Surrogate-model predictions for known or invented materials (not calculations).

CaCN2 [R-3m, rhombohedral], Mg replacing Ca; ML-r2SCAN with HSE06 band edges (remark: further charges may be stable); acceptor ionization energy (0/-) 4.77 eV
MgMoTeO6 [P2_12_12, orthorhombic], Cl replacing O; ML-r2SCAN+rVV10 with HSE06 band edges (remark: further charges may be stable); acceptor ionization energy (0/-) 3.59 eV
Pd(NO3)2 [P21/c], P on O's site; ML-HSE06 (remark: further charges may be stable); acceptor ionization energy (0/-) 2.21 eV
Al2O3 [Pbcn], Cr on Al's site; ML-r2SCAN with HSE06 band edges (remark: further charges may be stable); acceptor ionization energy (0/-) 6.05 eV
CuMg2BiSe4 [I-42m, tetragonal], vacant Cu site; ML-DD-RSH-CAM (remark: further charges may be stable); acceptor ionization energy (0/-) 0.29 eV
α-HfW2O8, interstitial H; ML-HSE06 (remark: further charges may be stable); acceptor ionization energy (0/-) 4.66 eV
AuFeGeS3 [P1, triclinic], P replacing S; ML-DD-RSH-CAM (remark: further charges may be stable); acceptor ionization energy (0/-) 0.66 eV
alumotantite (AlTaO4), Ni replacing Ta; ML-HSE06 (remark: further charges may be stable); acceptor ionization energy (0/-) 0.91 eV
Ca2GdSbO6 [Pc, monoclinic], vacant O site; ML-r2SCAN with HSE06 band edges (remark: further charges may be stable); acceptor ionization energy (0/-) 4.83 eV
Ca2PdO4 [Pbam, orthorhombic], C replacing O; ML-r2SCAN with HSE06 band edges (remark: further charges may be stable); acceptor ionization energy (0/-) 1.90 eV
CaGaTaO5 [C2/c, monoclinic], vacant O site; ML-DD-RSH-CAM (remark: further charges may be stable); acceptor ionization energy (0/-) 5.98 eV
Zn3InAlSe6 [R3], Zn vacancy; ML-DD-RSH-CAM (remark: further charges may be stable); acceptor ionization energy (0/-) 1.25 eV
Ra2InAlO5 [Imma], N on O's site; ML-DD-RSH-CAM (remark: further charges may be stable); acceptor ionization energy (0/-) 2.57 eV
WMoS4 [P-3m1, trigonal], Nb replacing W; ML-r2SCAN+rVV10 with HSE06 band edges (remark: further charges may be stable); acceptor ionization energy (0/-) 0.09 eV
AcLa3Ga2PN5 [P63/mmc], C on P's site; ML-HSE06 (remark: further charges may be stable); acceptor ionization energy (0/-) 0.51 eV
Ba4Sb2O9 [Aea2, orthorhombic], C replacing Sb; ML-r2SCAN with HSE06 band edges (remark: further charges may be stable); acceptor ionization energy (0/-) 1.79 eV
CaS [Fm-3m], Sc on Ca's site; ML-HSE06 (remark: further charges may be stable); acceptor ionization energy (0/-) 3.65 eV
La3SbO3 [C2/m, monoclinic], N replacing O; ML-HSE06 (remark: further charges may be stable); acceptor ionization energy (0/-) 0.00 eV
Cu2CdGeTe2Se2 [Fmm2, orthorhombic], Li replacing Cd; ML-HSE06 (remark: further charges may be stable); acceptor ionization energy (0/-) 0.04 eV
CsTeSe3 [P21/c], I on Se's site; ML-HSE06 (remark: further charges may be stable); acceptor ionization energy (0/-) 0.72 eV
Na2VO2(AsO4) [P-1, triclinic], vacant vanadium site; ML-r2SCAN with HSE06 band edges (remark: further charges may be stable); acceptor ionization energy (0/-) 2.50 eV
Ba5TeS4 [C2/m, monoclinic], antisite S on the Ba sublattice; ML-r2SCAN with HSE06 band edges (remark: further charges may be stable); acceptor ionization energy (0/-) 1.28 eV
SI2O6 [C2/c, monoclinic], C replacing O; ML-r2SCAN+rVV10 with HSE06 band edges (remark: further charges may be stable); acceptor ionization energy (0/-) 1.56 eV
Ge(SO3)2 [P2_1/c, monoclinic], Dy replacing Ge; ML-r2SCAN with HSE06 band edges (remark: further charges may be stable; 4f levels left out); acceptor ionization energy (0/-) 2.31 eV
Bi6HfO8(VO4)2 [C2, monoclinic], Nb replacing Hf; ML-HSE06 (remark: further charges may be stable); acceptor ionization energy (0/-) 3.57 eV
Mg2VN3 [Cmc21], Mn on V's site; ML-r2SCAN with HSE06 band edges (remark: further charges may be stable); acceptor ionization energy (0/-) 2.26 eV
MgTiIrIn [F-43m], In vacancy; ML-HSE06 (remark: further charges may be stable); acceptor ionization energy (0/-) 0.01 eV
ZnGeAsP [Cc, monoclinic], vacant P site; ML-DD-RSH-CAM (remark: further charges may be stable); acceptor ionization energy (0/-) 0.68 eV
Ag2SnGeS4 [Pmn21], Al on Sn's site; ML-DD-RSH-CAM (remark: further charges may be stable); acceptor ionization energy (0/-) 1.54 eV
wurtzite-stannite Cu2ZnSiS4, Fe replacing Zn; ML-HSE06 (remark: further charges may be stable); acceptor ionization energy (0/-) 2.09 eV
CdZnSe2 [I-42d, tetragonal], Li replacing Zn; ML-r2SCAN+rVV10 with HSE06 band edges (remark: further charges may be stable); acceptor ionization energy (0/-) 0.07 eV
AgZn2InTe4 [I-42m], In vacancy; ML-HSE06 (remark: further charges may be stable); acceptor ionization energy (0/-) 0.41 eV